Wherever a method is named below, the value is a machine-learned estimate of what it would give, not a calculation or measurement. Some random noise has been added.

Question: For interstitial Cu at the buried interface of MgGa₂ (relaxed from COD 1523559)-covered Si (111) (remark: an idealized interface), what is the segregation energy (best interface site versus semiconductor bulk, negative values favour pile-up) in ML-estimated r2SCAN meta-GGA? Answer: about -1.48 eV.
The ML-estimated r2SCAN meta-GGA data give the segregation energy per dopant atom for an interstitial Sc atom at the boundary between Si (111) and a film of PdTe (remark: an idealized interface) as -3.5 eV.
The best-site segregation energy (interface minus semiconductor interior) for ScGa₂ on Si (100) with a single Ru interstitial at the interface (remark: an idealized interface), according to ML-estimated r2SCAN meta-GGA, is about -1.69 eV.
For the energy of segregation (dopant at the optimal interface site minus dopant in the semiconductor) for a substitutional Ga atom at the Ge (111) face beneath a layer of TaGe₂ (remark: an idealized interface), the ML-estimated r2SCAN meta-GGA value is -0.53 eV.
In the ML-estimated r2SCAN meta-GGA description of a substitutional Zn atom sitting between the PdSn₃ film and the Si (100) surface (remark: an idealized interface), the dopant segregation energy (best interface site relative to the semiconductor interior, negative if the interface is preferred) is about -1.95 eV.
ML-estimated r2SCAN meta-GGA puts the segregation energy per dopant atom for S at a site normally held by Si at the boundary between SiGe (110) and a film of Nb₃Au₂ (remark: an idealized interface) at -3.09 eV.
Our ML-estimated r2SCAN meta-GGA estimate of the segregation energy (energy change on moving the dopant from inside the semiconductor to its most stable interface site) for B substituting for Si at the interface that SiGe (100) forms with Lu (hcp) (remark: an idealized interface) is about -0.5 eV.
The ML-estimated r2SCAN meta-GGA number for the segregation energy (best interface site versus semiconductor bulk, negative values favour pile-up) of an interstitial Sc atom at the junction of Na and Si (100) (remark: an idealized interface) is -1.8 eV.
The short answer is that the ML-estimated r2SCAN meta-GGA segregation energy for S occupying one Si site at the interface between Nb₆C₅ (relaxed from COD 1536531) and Si (111) (remark: an idealized interface) is about -2.6 eV.
